Provenance: each value below was estimated by a machine-learned model emulating the named method, and none was calculated or measured. Some random noise has been added.

Result for substitutional Te on the Si site at the IrGa (relaxed from COD 1523837)/Si(111) interface (remark: an idealized interface), ML-estimated r2SCAN level, dopant segregation energy (positive if the dopant prefers the semiconductor interior to every interface site): -2.08 eV.
The ML-estimated r2SCAN interfacial segregation energy (energy at the preferred interface site, taking the semiconductor interior as zero) for substitutional Sn where YGa6 meets Si(111) (remark: an idealized interface) is -0.4 eV.
Here the energy of segregation (dopant at the optimal interface site minus dopant in the semiconductor) for the Ti5Si3/Ge(110) interface with one Zr atom in an interstitial position (remark: an idealized interface) is given by ML-estimated r2SCAN as -4.1 eV.
As for one S atom in place of a host Ge atom at the junction of Pd2Ge and Ge(111) (remark: an idealized interface), the dopant segregation energy (best interface site relative to the semiconductor interior, negative if the interface is preferred) with ML-estimated r2SCAN comes out at about -1.94 eV.
Checked the ML-estimated r2SCAN interface segregation energy (lowest-energy interface site minus semiconductor bulk site) for S at an interstitial site at the interface that Si(001) forms with Hf5Ge3 (remark: an idealized interface) and got -2.5 eV.
For an interstitial Sc atom at the interface that SiGe(110) forms with V (bcc) (remark: an idealized interface), we find the ML-estimated r2SCAN interface segregation energy (referenced to the dopant inside the semiconductor, negative if the best interface site attracts it) to be -3.17 eV.
System: Ti on Si(110) with As at a site normally held by Si at the interface (remark: an idealized interface); functional: ML-estimated r2SCAN; bulk-to-interface transfer energy (dopant energy at the best interface site minus that in the semiconductor): -1.1 eV.
Entry for an extra Ru atom between lattice sites at the Si(001) face beneath a layer of ScSb (remark: an idealized interface): ML-estimated r2SCAN best-site segregation energy (interface minus semiconductor interior) = about -1.95 eV.
The ML-estimated r2SCAN number for the bulk-to-interface transfer energy (dopant energy at the best interface site minus that in the semiconductor) of a single O interstitial where Pt5Ga3 meets Si(001) (remark: an idealized interface) is -0.6 eV.
We consider the Zn_Ge substitutional defect at the PtGe2/Ge(111) interface (remark: an idealized interface), for which the ML-estimated r2SCAN interface segregation energy is about -0.9 eV.
Property: segregation energy (energy change on moving the dopant from inside the semiconductor to its most stable interface site); system: one S atom in place of a host Si atom at the interface between Al and Si(110) (remark: an idealized interface); ML-estimated r2SCAN value: -2.67 eV.
In the case of B on the Ge sublattice at the buried interface of NiSi2 (fluorite type)-covered Ge(001) (remark: an idealized interface), the best-site segregation energy (interface minus semiconductor interior) from ML-estimated r2SCAN is -1.5 eV.
Property: segregation energy (best interface site versus semiconductor bulk, negative values favour pile-up); system: the ZrRh3 (relaxed from COD 1539035)/Ge(110) heterointerface hosting the P-on-Ge substitution (remark: an idealized interface); ML-estimated r2SCAN value: about -1.4 eV.
Note on the Ir2Si/SiGe(110) heterointerface hosting the W interstitial (remark: an idealized interface): segregation energy (energy change on moving the dopant from inside the semiconductor to its most stable interface site) with ML-estimated r2SCAN is -2.7 eV.
Question: For the amorphous SiO2/SiGe3(001) heterointerface hosting an interstitial Hf atom (remark: an idealized interface; a learned potential made the glass), what is the segregation energy (minimum dopant energy over interface sites minus its energy within the semiconductor) in ML-estimated r2SCAN? Answer: about -5.3 eV.
The value we adopt for the ML-estimated r2SCAN segregation energy (final minus initial energy as the dopant leaves the semiconductor interior for the best interface site) of one O atom in an interstitial position at the interface of amorphous Ta0.7Ga0.3O2.2 on Si(001) (remark: an idealized interface; a learned potential made the glass) is -0.05 eV.
The table lists the ML-estimated r2SCAN minimum segregation energy (interface minus semiconductor interior, at the most favourable site) for the O_i defect in the interfacial region of Tl/Ge(111) (remark: an idealized interface) as about -1.1 eV.
